Neural-network predictions for real and hypothetical materials (not first-principles results)

P6_3mc CuI(0001)A/R-3m CdCN2(01-12) junction, coincidence cell 2 | ML-r2SCAN+rVV10 with HSE06 band edges | Ev(CuI) - Ev(CdCN2) 1.1 eV